Neural-network predictions for possibly hypothetical materials:

We ran ML-r2SCAN meta-GGA on ScCaSnAu in F-43m and found that its interband ε2 (0.5 eV) is 50.

When Ag2 Al3 In4 in P1̄ is calculated with ML-r2SCAN meta-GGA, the interband ε2 (0.5 eV) is 169.

When Ga1 La1 Ni1 Si1 in P3̄1m is calculated with ML-r2SCAN+rVV10, the interband ε2 (0.5 eV) is 42.

When Au1 Cu1 Sr2 in Pmc2₁ is calculated with ML-r2SCAN meta-GGA, the interband ε2 (0.5 eV) is 55.

When Fe1 Mg3 Pd3 Pt1 Sc4 Sr3 in Amm2 is calculated with ML-r2SCAN meta-GGA, the interband ε2 (0.5 eV) is 76.

When Cu2 Ga1 Mg6 in Immm is calculated with ML-r2SCAN meta-GGA, the interband ε2 (0.5 eV) is 154.

When Ba2ScSe18 in P4/mmm is calculated with ML-r2SCAN meta-GGA, the interband ε2 (0.5 eV) is 12.

We ran ML-r2SCAN meta-GGA on CaMg3Ga8 in R3m and found that its interband ε2 (0.5 eV) is 154.

We ran ML-r2SCAN meta-GGA on Ge2 Rh2 Tm1 in Fm3̄m and found that its interband ε2 (0.5 eV) is 45.

When Ag20 Br8 Cl24 Rb3 in Cmcm is calculated with ML-r2SCAN+rVV10, the interband ε2 (0.5 eV) is 11.

We ran ML-r2SCAN meta-GGA on Hf1 Mn4 Sc1 in Imma and found that its interband ε2 (0.5 eV) is 50.

When Hf1 Pd4 Pt4 Sc1 Zn2 in P6̄m2 is calculated with ML-r2SCAN meta-GGA, the interband ε2 (0.5 eV) is 70.

We ran ML-r2SCAN meta-GGA on Fe5 La1 in P6/mmm and found that its interband ε2 (0.5 eV) is 50.

When Y2Au2Ga3 in C2/m is calculated with ML-r2SCAN meta-GGA, the interband ε2 (0.5 eV) is 55.

When Sc8Te5AsSe3S3 in Cm is calculated with ML-r2SCAN meta-GGA, the interband ε2 (0.5 eV) is 5.

We ran ML-r2SCAN meta-GGA on In1 Sc8 Zr4 in C2/m and found that its interband ε2 (0.5 eV) is 77.

When Ba3Rh4 in I4/mmm is calculated with ML-r2SCAN meta-GGA, the interband ε2 (0.5 eV) is 33.

When In1 Pd9 Zn2 in P4/mmm is calculated with ML-r2SCAN meta-GGA, the interband ε2 (0.5 eV) is 79.

When As1 Mg6 Zn1 in Amm2 is calculated with ML-r2SCAN meta-GGA, the interband ε2 (0.5 eV) is 87.

We ran ML-r2SCAN meta-GGA on Ce4 Mn1 Pt4 Si2 in P3̄ and found that its interband ε2 (0.5 eV) is 63.

When As3 Ni4 Sn1 Sr2 in P4̄m2 is calculated with ML-r2SCAN meta-GGA, the interband ε2 (0.5 eV) is 61.

When Pt1 Te5 in Cmmm is calculated with ML-r2SCAN meta-GGA, the interband ε2 (0.5 eV) is 67.

We ran ML-r2SCAN meta-GGA on O8 Sr6 Ta1 in Fm3̄m and found that its interband ε2 (0.5 eV) is 1.5.

We ran ML-r2SCAN meta-GGA on O1 Ta1 Y3 in I4/mcm and found that its interband ε2 (0.5 eV) is 46.

We ran ML-r2SCAN meta-GGA on CaCuAu4Ga2 in R-3m and found that its interband ε2 (0.5 eV) is 64.

We ran ML-r2SCAN meta-GGA on Al5 Ca1 Ni2 in Immm and found that its interband ε2 (0.5 eV) is 47.

When Ag1 Be7 La2 in P4̄m2 is calculated with ML-r2SCAN meta-GGA, the interband ε2 (0.5 eV) is 78.

When YZr2GaNO in P4/nmm is calculated with ML-r2SCAN meta-GGA, the interband ε2 (0.5 eV) is 26.

When Sr2PdCoAl4 in R3m is calculated with ML-r2SCAN meta-GGA, the interband ε2 (0.5 eV) is 50.

We ran ML-r2SCAN meta-GGA on VCrCo6 in C2/m and found that its interband ε2 (0.5 eV) is 76.

When Ga4 Pd6 Ra1 in P6̄m2 is calculated with ML-r2SCAN meta-GGA, the interband ε2 (0.5 eV) is 79.

We ran ML-r2SCAN meta-GGA on Cu2RuIr2 in P-3m1 and found that its interband ε2 (0.5 eV) is 123.